# Predictions of a model fitted to DFT for materials that may not exist

Task: estimate the ML-r2SCAN+rVV10 result for the trigonal Se(10$\bar{1}$0)/cubic GaN(110) interface (remark: this method failed a lab check).
Answer: work of separation 0.67 J m⁻²

Q: What does ML-r2SCAN+rVV10 give for the cubic InSb(110)/tetragonal MgF$_{2}$(100) interface (remark: this method failed a lab check)?
A: The work of separation is 0.29 J m⁻².

Q: What does ML-r2SCAN+rVV10 give for the cubic GaAs(110)/orthorhombic Zn$_{2}$SnO$_{4}$(010) [spinel (110)] interface (remark: this method failed a lab check)?
A: The work of separation is 1.74 J m⁻².

Q: What does ML-r2SCAN+rVV10 give for the cubic CaF$_{2}$(111)/rhombohedral BaSiF$_{6}$(10$\bar{1}$0) interface (remark: this method failed a lab check)?
A: The work of separation is 0.47 J m⁻².